Estimated by a model fitted to DFT

When Fm-3m ScSb(100) on Fd-3m Si(110) is calculated with ML-estimated r2SCAN+rVV10 (remark: this method failed a lab check: work of separation), the interface separation energy is 1.36 J m⁻².